ML-HSE06 + SOC gives the interface of InAs0.1875P0.8125 with GaAs0.8125P0.1875 on a (001) InP substrate (remark: this method failed a lab check) a conduction band offset ΔEc (positive if lower in InAs0.1875P0.8125) of 0.1 eV. ML-HSE06 + SOC gives the interface of zinc telluride with Hg0.3125Mg0.6875Se on a (110) GaSb substrate (remark: this method failed a lab check) a conduction band offset ΔEc (positive if lower in ZnTe) of -1.2 eV. ML-HSE06 + SOC predicts that the interface of In0.375Al0.625As0.1875P0.8125 with cadmium sulfide on a (110) InP substrate (remark: this method failed a lab check) has a conduction band offset ΔEc (positive if lower in In0.375Al0.625As0.1875P0.8125) of -0.7 eV. ML-HSE06 + SOC predicts that the interface of Si0.84375Ge0.15625 with aluminum phosphide on a (110) GaAs substrate (remark: this method failed a lab check) has a conduction band offset ΔEc (positive if lower in Si0.84375Ge0.15625) of 0.1 eV. ML-HSE06 + SOC predicts that In0.375Ga0.625P/In0.625Ga0.375As on GaAs(110) (remark: this method failed a lab check) has a conduction band offset ΔEc (positive if lower in In0.375Ga0.625P) of -0.6 eV. ML-HSE06 + SOC gives the interface of InAs0.1875P0.8125 with In0.125Ga0.875As on a (001) InP substrate (remark: this method failed a lab check) a conduction band offset ΔEc (positive if lower in InAs0.1875P0.8125) of -0.1 eV. ML-HSE06 + SOC gives the interface of Si0.15625Ge0.84375 with Si0.875Sn0.125 on a (110) Ge substrate (remark: this method failed a lab check) a conduction band offset ΔEc (positive if lower in Si0.15625Ge0.84375) of -0.3 eV. ML-HSE06 + SOC predicts that the interface of Al0.4375Ga0.5625As with aluminum phosphide on a (001) InAs0.125P0.875 substrate (remark: this method failed a lab check) has a conduction band offset ΔEc (positive if lower in Al0.4375Ga0.5625As) of -0.4 eV. ML-HSE06 + SOC gives the interface of Al0.375Ga0.625As with GaAs0.0625Sb0.9375 on a (001) In0.1875Al0.8125As substrate (remark: this method failed a lab check) a conduction band offset ΔEc (positive if lower in Al0.375Ga0.625As) of 0.1 eV. ML-HSE06 + SOC gives the interface of Al0.5Ga0.5Sb with zinc telluride on a (001) GaSb substrate (remark: this method failed a lab check) a conduction band offset ΔEc (positive if lower in Al0.5Ga0.5Sb) of 0.2 eV. ML-HSE06 + SOC gives the interface of In0.25Al0.25Ga0.5As with AlAs0.9375Sb0.0625 on a (001) InP substrate (remark: this method failed a lab check) a conduction band offset ΔEc (positive if lower in In0.25Al0.25Ga0.5As) of 0.3 eV. ML-HSE06 + SOC predicts that the interface of cadmium sulfide with Al0.3125Ga0.6875As0.75Sb0.25 on a (001) In0.375Al0.625As substrate (remark: this method failed a lab check) has a conduction band offset ΔEc (positive if lower in CdS) of 0.7 eV.